Machine-learning estimates, not calculations

formula, symmetry, system, method, remark, result
monoclinic ZrO2, "P2_1/c, No. 14", defect pair of a C substitutional on Zr and a B substitutional on Zr, ML-predicted HSE06, -, binding energy (positive if they attract) (between neutral defects) 1.21 eV
4H-SiC, P63mc, B on C's site next to Sn on Si's site, surrogate HSE06, shallow levels aren't counted, transition level above valence band (+1/0) 0.27 eV
ZrSiO4, I41/amd, Ag on Zr's site next to P on O's site, surrogate HSE06, -, binding energy (positive if they attract) (Ag_Zr(-3) + P_O(+3) → Ag_Zr–P_O(0)) 4.23 eV
diamond-cubic Ge, -, defect pair of a Be interstitial and a substitutional Si impurity, estimated HSE06, -, binding energy (positive if they attract) (Si_Ge(0) + Be_i(+2) → Si_Ge–Be_i(+2)) -0.03 eV